Q: What does ML-DFT (r2SCAN) give for Ca2InSbO6 in P21/c?
A: The electronic permittivity is 3.88.

Task: estimate the ML-DFT (r2SCAN) result for non-crystalline 71.8SiO2·14.7La2O3·13.5Nb2O5 (remark: a learned potential made the glass).
Answer: static dielectric constant 10.6